formula, symmetry, method, elastic constant (C11) [GPa]
K2Y2Al3GaO10, Cmmm, ML-DFT-r2SCAN, 231
KHCO3, P222_1, ML-DFT-r2SCAN, 43
Ti4Nb5, I4/mmm, ML-DFT-r2SCAN, 182
TiGe2O4, P4_2/mbc, ML-DFT-r2SCAN, 86
Ni2ZrGe, Cmcm, ML-DFT-r2SCAN, 256
PdRhTe2, P-3m1, ML-DFT-r2SCAN, 147
Y3Ag2In, P4/mmm, ML-DFT-r2SCAN, 97
Mg2Pb3O8, C2/m, ML-r²SCAN+U, 150
La4As3Te, P63/mmc, ML-DFT-r2SCAN, 114
Hf4Zr8AgGe2Au3N6, R3, ML-DFT-r2SCAN, 304
Ca2ZnGa, Pmc2_1, ML-DFT-r2SCAN, 67
In32P31S, P-43m, ML-r²SCAN+rVV10, 96